Estimated by a model fitted to DFT

surrogate HSE06 gives the complex formed by interstitial O and a Se-for-O substitution in m-zirconia (remark: shallow levels aren't counted) a transition level ε(2+/4+) measured from the VBM of 0.95 eV.

estimated HSE06 gives the complex formed by vanadium at an interstitial site and H at an interstitial site in wurtzite gallium nitride (remark: shallow levels aren't counted) a transition level ε(3+/4+) measured from the VBM of 0.78 eV.

surrogate HSE06 gives the complex formed by Co at an interstitial site and C at an interstitial site in alpha-alumina (space group R-3c) (remark: shallow levels aren't counted) a transition level ε(2-/1-) measured from the VBM of 7.59 eV.

ML-estimated HSE06 gives the complex formed by a Se-for-O substitution and an Al-for-Y substitution in bixbyite yttrium oxide (remark: shallow levels aren't counted) a transition level ε(2+/4+) measured from the VBM of 0.88 eV.